Approximate values from a learned model for known or invented materials (not simulated directly)

Crystal & Symmetry & Method & Bulk modulus B [GPa] \\
\hline
Fr3MgF5 & P4/mmm & ML-DFT-r2SCAN & 32.9 \\
MgTl & Pm-3m & ML-DFT-r2SCAN & 43.0 \\
MgCuAl$_{3}$ & #11 & ML-DFT-r2SCAN & 81 \\
AlZr$_{2}$MnSe$_{2}$ & #115 & ML-DFT-r2SCAN & 100 \\